Predictions of a model fitted to DFT:

- SiO₂/HfO₂ (amorphous, oxide dipole layer with Bi/Mo = 50/50): ML-DFT (r2SCAN) (remark: a learned potential made the glass; this method failed a lab check; the HfO2 is largely crystalline) Vt shift -0.491 V
- interface between TiN (001) and orthorhombic perovskite-structured CaZrO₃ (001): ML-r2SCAN+rVV10 with HSE06 band edges barrier height ΦBn 1.17 eV
- Li (110) (Im3̄m) grown on AgAlTe₂ (110) (I4̄2d): ML-r2SCAN+rVV10 (remark: this method failed a lab check) separation work 1.31 J/m^2
- Pm-3m LaZn(111) on P63/mmc GaSe(0001): ML-r2SCAN+rVV10 (remark: this method failed a lab check) separation work 1.28 J/m^2
- Ba0.5Sr0.5Zr0.25Sn0.75O3/KTa0.75Nb0.25O3 on PrScO3(001): an ML model of a dielectric-dependent hybrid+SOC (remark: this method failed a lab check) band offset VBM(Ba₀.₅Sr₀.₅Zr₀.₂₅Sn₀.₇₅O₃) − VBM(KTa₀.₇₅Nb₀.₂₅O₃) -0.46 eV
- MgCl₂ (0001) (P3̄m1)/InS (101) (Pnnm) heterojunction: ML-r2SCAN+rVV10 with HSE06 band edges band offset VBM(MgCl₂) − VBM(InS) -3.55 eV
- rhombohedral SbMn₄Se₈ (R3̄m): ML-r2SCAN+rVV10 bare plasma frequency ωpl 2.10 eV
- rhombohedral DyCu₃S₃ (R3̄): ML-HSE06 with spin-orbit coupling (remark: 4f levels left out) estimated E_gap 2.23 eV
- omega-Hf, dilute Au solute: ML-DFT (r2SCAN) dissolution energy from the elemental solute -0.45 eV
- trigonal ordered MoTe₁.₅S₀.₅ (P3m1): ML-r2SCAN and r2SCAN+rVV10 static dielectric constant κ 15.8
- monoclinic Sc₂(SeO₃)(SeO₄)(WO₃) (P2₁/c): ML-DFT (r2SCAN) hole effective mass mp* 5.8 m_e
- a-Al₂O₃–SiO₂–WO₃ (41.8 mol% Al₂O₃, 29.8 mol% SiO₂, 28.4 mol% WO₃): ML-r2SCAN with HSE06's shift (remark: a learned potential made the glass; this method failed a lab check) estimated Tauc optical gap 4.48 eV
- tetragonal PtAgGa₂(111) surface (P4/mmm): ML-DFT (r2SCAN) surface energy per unit area 0.63 J/m^2
- CaTe (100) (Fm3̄m)/Si (100) (Fd3̄m) heterojunction: ML-r2SCAN+rVV10 with HSE06 band edges band offset VBM(CaTe) − VBM(Si) -0.82 eV
- fcc Co, dilute Ir solute: ML-DFT (r2SCAN) dissolution energy from the elemental solute 0.20 eV
- tetragonal PdGa₅(211) surface (I4/mcm): ML-DFT (r2SCAN) work function Φ 4.33 eV